Approximate values: calculated results with some random noise added.

Density functional theory with approximate HSE06 puts the binding energy Eb (neutral pair from neutral constituents, energy cost of separating the pair) for C_N–Al_B in h-BN (P63/mmc) at -0.3 eV.
For single-layer WSe2 on a Pt(100) electrode, the unrelaxed work of separation W_sep expected from approximate r2SCAN+rVV10 is 1.5 J/m^2.
For Sb for Si in plane 3 (site 1, with 3 Ge and 1 Si as neighbours) at a contact of amorphous Ti0.33(Si,Ge)0.67 on Si0.5Ge0.5, sample 4, the segregation energy relative to the bulk expected from approximate r2SCAN (VASP, relaxed) is -0.64 eV.
In the approximate HSE06 description of Ga_Sn–F_O in tetragonal rutile SnO2, the binding energy Eb (EF at midgap, energy cost of separating the pair) is about 0.40 eV.
Q: What is the approximate HSE06 energy of segregation to the interface from within Al0.5Ga0.5As for Ge in place of Al or Ga at the interface of Al0.5Ga0.5As on GaAs(001) (1.56×10¹⁴ per cm²)? A: 0.1 eV.
Approximate HSE06 predicts the migration energy for two-dimensional diffusion in the (0 0 1) plane for vacancy-assisted diffusion of substitutional Sn on Si sites in 4H-SiC (P63mc, q=0, unpaired electrons: 2) to be 6.48 eV.
For a GaP/AlP0.875Sb0.125 heterostructure on AlAs0.0625P0.9375(001), the conduction band offset (second layer relative to the first layer) expected from approximate HSE06 + SOC is -0.6 eV.
Using approximate r2SCAN+rVV10, we find that the separation work for a Ti6O(10-10) [P-31c]/AlGaN2(010) [Pmc21] [wurtzite (10-10)] junction (remark: this method failed a lab check: work of separation) is 3.72 J/m^2.
System: the interface of Al0.25Ga0.75As grown on (001) GaAs; functional: approximate HSE06; valence band offset (Al0.25Ga0.75As relative to GaAs): about -0.1 eV.
The approximate r2SCAN number for the solute–vacancy binding energy Eb (Eb > 0 for attraction) of vacancy-assisted diffusion of substitutional Mo on Rh sites in fcc Rh (Fm-3m) is 0.0 eV.
For Sc_Hf–Mg_Hf in m-HfO2, we find the approximate r2SCAN metastable (−2/−3) defect level above the top of the valence band to be about 1.02 eV.
Next is the P_Si defect coordinated to 1 Ti and 4 Si at site 2 in plane 2 of Si/a-Ti0.50Si0.50 junction sample 26, where approximate HSE06 (VASP, unrelaxed) puts the segregation energy relative to the bulk at about -0.2 eV.
In the approximate r2SCAN+rVV10 with HSE06 band edges description of the LaP(100) [Fm-3m]/CdSe(100) [F-43m] heterointerface, the conduction band offset (film relative to the substrate) is about -0.3 eV.
Checked the approximate r2SCAN+rVV10 with HSE06 band edges conduction band offset (film relative to the substrate) for the BN(110) [F-43m]/InAs(110) [F-43m] heterointerface and got 3.30 eV.
The approximate r2SCAN+rVV10 with HSE06 band edges result for the conduction band offset (top layer relative to the bottom layer) of the 2D heterostructure MoTeS/WS2 is -0.6 eV.
Next is Sn_Si–B_Si in low quartz (SiO2), where approximate HSE06 puts the metastable (−1/−2) defect level above the top of the valence band at 7.26 eV.
For reference, the approximate r2SCAN energy barrier for three-dimensional migration for B interstitial migration in bixbyite Sc2O3 (Ia-3, q=+3) is about 2.10 eV.
